Mg2Ag3Ga intermetallic (P2/m)
functional: ML-r2SCAN meta-GGA
bare intraband plasma frequency ħω_p: 6.91 eV

LaZnPt11 intermetallic (C2/m)
functional: ML-r2SCAN meta-GGA
bare intraband plasma frequency ħω_p: 3.56 eV

La4Ir2Pd intermetallic (C2/m)
functional: ML-r2SCAN meta-GGA
bare intraband plasma frequency ħω_p: 3.16 eV

YLaPa2As4 (P2/m)
functional: ML-r2SCAN meta-GGA
bare intraband plasma frequency ħω_p: 3.12 eV

La3Mn10V6GaSn2 (Pmn21)
functional: ML-r2SCAN meta-GGA
bare intraband plasma frequency ħω_p: 1.81 eV

titanium tungsten niobium boride Ti2WNb5B2 (P1)
functional: ML-r2SCAN meta-GGA
bare intraband plasma frequency ħω_p: 2.93 eV

Fe20Si16SnGe3 (P212121)
functional: ML-r2SCAN meta-GGA
bare intraband plasma frequency ħω_p: 1.68 eV

HfTl3 intermetallic (Pm-3m)
functional: ML-r2SCAN meta-GGA
bare intraband plasma frequency ħω_p: 6.12 eV

Sc2FeRu intermetallic (P4/mmm)
functional: ML-r2SCAN meta-GGA
bare intraband plasma frequency ħω_p: 4.34 eV

yttrium magnesium silicide Y2MgSi2 (Immm)
functional: ML-r2SCAN meta-GGA
bare intraband plasma frequency ħω_p: 3.10 eV

yttrium copper platinum germanide Y2CuPt4Ge3 (Pmma)
functional: ML-r2SCAN meta-GGA
bare intraband plasma frequency ħω_p: 3.84 eV

HfIr4Ga6 intermetallic (P-6m2)
functional: ML-r2SCAN meta-GGA
bare intraband plasma frequency ħω_p: 4.32 eV

Zn2Ga2Rh5W intermetallic (C2/c)
functional: ML-r2SCAN meta-GGA
bare intraband plasma frequency ħω_p: 3.15 eV

Ca5AuAl19 (I4mm)
functional: ML-r2SCAN meta-GGA
bare intraband plasma frequency ħω_p: 3.56 eV

ZrPdAl intermetallic (P-62m)
functional: ML-r2SCAN meta-GGA
bare intraband plasma frequency ħω_p: 2.83 eV

Mg4Pa9Al2Si12Ni16 (C2)
functional: ML-r2SCAN meta-GGA
bare intraband plasma frequency ħω_p: 1.39 eV

YNi3Si2 (P6/mmm)
functional: ML-r2SCAN meta-GGA
bare intraband plasma frequency ħω_p: 4.87 eV

yttrium gold germanide YAu2Ge (P63/mmc)
functional: ML-r2SCAN meta-GGA
bare intraband plasma frequency ħω_p: 4.36 eV

MgSc3ZnPd2Au (P21/m)
functional: ML-r2SCAN meta-GGA
bare intraband plasma frequency ħω_p: 3.26 eV

OsCrAs2 (P-3m1)
functional: ML-r2SCAN meta-GGA
bare intraband plasma frequency ħω_p: 3.60 eV

Ti2S (Pnma)
functional: ML-r2SCAN meta-GGA
bare intraband plasma frequency ħω_p: 2.55 eV

TaNb2Sn intermetallic (P-4m2)
functional: ML-r2SCAN meta-GGA
bare intraband plasma frequency ħω_p: 3.54 eV

Ag8Sn3 intermetallic (C2/m)
functional: ML-r2SCAN meta-GGA
bare intraband plasma frequency ħω_p: 6.19 eV

CaYZn intermetallic (I4mm)
functional: ML-r2SCAN meta-GGA
bare intraband plasma frequency ħω_p: 2.95 eV